Estimates, from a fitted model

# ML-estimated forbidden gap [eV]
Ba0.85Sn0.15S | 2.8
ordered Mg0.5Cd0.5SnP2 | 1.6
ZrBr0.75Cl0.25O0.43 | 0.8
Pb0.4Sn0.74Se0.26Te0.6 | 0.23
Rb5Ge6NaS27 | 2.8
Mn2Sr2Sb2O | 0.70
Pn-3m Cu1.67Zn0.33O | 2.1
Si26Au15 | 0.76
Bi2Ag2Al2S3Br8 | 2.0
Cu2CeAs2Se7 | 1.0
Pm-3m RbSnCl2.61Br0.39 | 2.7
K3BN2 | 2.8
KSi2Sb3 | 0.9
CeOBr | 3.1
PbSe0.02S0.98 | 0.42
In0.1Ga0.96As0.9P0.04 | 1.3
In3CdI11 | 2.5
TbP5Ge3 | 0.9
C2/m CoTlSe2 | 0.47
Ba2PrInTe5 | 1.4
V2Gd4SrK2O13 | 3.4
Ba3Li2Sn2S5.6Se2.4 | 2.5
CdCa2AsI3 | 2.2
BaYNaSe3 | 2.9
Bi2V2BaO9 | 2.5
Rb2Tl0.1Li0.9VCl6 | 2.6
Mn2P3Br | 1.0
CsCa1.4Sr0.6Nb3O10 | 3.5
Ge0.1Pb0.87Se0.9S0.13 | 0.38
TlKP2Se8 | 2.0
YCsBr4 | 5.1
Ag2CdGeSe4 | 1.4